Machine-learning estimates, not calculations

According to ML-estimated r2SCAN+rVV10, a MgCu2-type YPt2 (111)/cubic ScPd3 (111) junction has a work of separation of 3.42 J/m².
At the ML-estimated r2SCAN+rVV10 level, Cmcm ZrSi2(010) on P63/mmc Tb(0001) shows a work of separation of 3.52 J/m².
At the ML-estimated r2SCAN+rVV10 level, a cubic LaB6 (111)/TaN (10-11) [P-6m2] junction shows a work of separation of 2.81 J/m².
At the ML-estimated r2SCAN+rVV10 level, a tetragonal TaTe4 (100)/monoclinic Ta2Te3 (20-1) junction shows a work of separation of 0.28 J/m².
At the ML-estimated r2SCAN+rVV10 level, the Au (001)/baddeleyite-structured ZrO2 (111) interface (remark: this method failed a lab check: a work of adhesion's change between two substrates) shows a work of separation of 0.73 J/m².
At the ML-estimated r2SCAN+rVV10 level, a tetragonal Zr5Te4 (100)/cubic YB12 (110) junction shows a work of separation of 1.65 J/m².
At the ML-estimated r2SCAN+rVV10 level, a rhombohedral NiS (11-20)/tetragonal TaAs (103) junction shows a work of separation of 1.15 J/m².
According to ML-estimated r2SCAN+rVV10, a rhombohedral Zr3O (10-11)/L12 ScRh3 (110) junction has a work of separation of 4.82 J/m².
According to ML-estimated r2SCAN+rVV10, a hexagonal Zr (10-11)/orthorhombic Ag2SO4 (001) junction (remark: this method failed a lab check: work of separation) has a work of separation of 3.68 J/m².
According to ML-estimated r2SCAN+rVV10, a hexagonal LaCu2 (0001)/B1 TbTe (100) junction has a work of separation of 1.43 J/m².
According to ML-estimated r2SCAN+rVV10, a tetragonal Ca4As2O (001)/t-HfO2 (001) junction has a work of separation of 0.94 J/m².
According to ML-estimated r2SCAN+rVV10, a cubic SrZrO3 (110)/tetragonal KAgO (110) junction has a work of separation of 0.62 J/m².
According to ML-estimated r2SCAN+rVV10, a hexagonal Tc (10-10)/orthorhombic MgB4 (101) junction (remark: this method failed a lab check: work of separation) has a work of separation of 3.21 J/m².
At the ML-estimated r2SCAN+rVV10 level, an orthorhombic V6Si5 (011)/hexagonal Sr3GaN3 (10-11) junction (remark: this method failed a lab check: work of separation) shows a work of separation of 2.24 J/m².
According to ML-estimated r2SCAN+rVV10, Fm-3m Pb(111) on C2/c CaAl4O7(100) (remark: this method failed a lab check: work of separation) has a work of separation of 0.44 J/m².
At the ML-estimated r2SCAN+rVV10 level, I4/mcm BaTe2(112) on R-3m NaYS2(0001) shows a work of separation of 0.55 J/m².
At the ML-estimated r2SCAN+rVV10 level, P4/mbm Nb3Si2(110) on Fm-3m NaH(100) (remark: this method failed a lab check: work of separation) shows a work of separation of 1.02 J/m².
At the ML-estimated r2SCAN+rVV10 level, a tetragonal WSi2 (001)/monoclinic Sr2Ru3O10 (100) junction shows a work of separation of 2.61 J/m².
At the ML-estimated r2SCAN+rVV10 level, a tetragonal Zr5Te4 (100)/cubic CoGa (110) junction shows a work of separation of 1.02 J/m².
At the ML-estimated r2SCAN+rVV10 level, a hexagonal Ta2AlC (0001)/H-phase Ti2AlN (0001) junction shows a work of separation of 6.21 J/m².
According to ML-estimated r2SCAN+rVV10, Pm-3m YbIn(110) on Pnma NiSi(111) has a work of separation of 2.71 J/m².
According to ML-estimated r2SCAN+rVV10, Pm-3m FeRh(100) on P21/m ZrSe3(001) (remark: this method failed a lab check: work of separation) has a work of separation of 2.14 J/m².
At the ML-estimated r2SCAN+rVV10 level, the Sb (0001)/Ti-ended Ti2GaC (0001) interface (remark: this method has passed no lab check, and failed one on pairs that react) shows a work of separation of 2.24 J/m².
At the ML-estimated r2SCAN+rVV10 level, CuZn(110) on Si2N2O(010) (sinoite structure) (remark: this method failed its lab check) shows a work of separation of 1.79 J/m².
At the ML-estimated r2SCAN+rVV10 level, the Pt (111)/Al-ended Ti3AlC2 (0001) interface (remark: this method has passed no lab check, and failed one on pairs that react) shows a work of separation of 4.86 J/m².
According to ML-estimated r2SCAN+rVV10, a cubic LaPd3 (100)/cubic YPt3 (100) junction has a work of separation of 4.26 J/m².
According to ML-estimated r2SCAN+rVV10, an A15 Nb3Au (111)/hexagonal GaS (0001) junction (remark: this method failed a lab check: work of separation) has a work of separation of 1 J/m².
According to ML-estimated r2SCAN+rVV10, the Ta (110)/Sn-ended SrSnO3 (010) interface (remark: this method failed a lab check: a work of adhesion's change between two substrates) has a work of separation of 3.89 J/m².
At the ML-estimated r2SCAN+rVV10 level, an inverse perovskite Ti3InN (110)/tetragonal ZrH2 (101) junction shows a work of separation of 3 J/m².
At the ML-estimated r2SCAN+rVV10 level, a hexagonal CdS (0001)B/cubic InP (111)B junction shows a work of separation of 0.93 J/m².
At the ML-estimated r2SCAN+rVV10 level, a hexagonal Pt2B (0001)/cubic KCl (100) junction (remark: this method failed a lab check: work of separation) shows a work of separation of 0.52 J/m².
At the ML-estimated r2SCAN+rVV10 level, I4/m Ti5Se4(100) on Pm-3m LuPd(100) shows a work of separation of 1.54 J/m².